Estimates, from a fitted model

Each compound, then its ML-estimated elastic stiffness constant C33 [GPa]
Rb3CoCl5: 29.0
EuMn2: 100
HoSiNi2B2: 290
ReNi2Ga2N: 381
Cu0.18HfTe1.92O0.08 [P-3m1]: 69
La4ErAsSe6O22: 128
Mn2.48Sn1.52: 139
As3B3P4Si3: 102
AlSe: 32.2
Cr2Au: 229
HNi3: 270
LiAlS2: 71
SmYScSbO7: 297
MoGa2: 291
Ba2Bi: 71
O0.8S0.2Zn: 178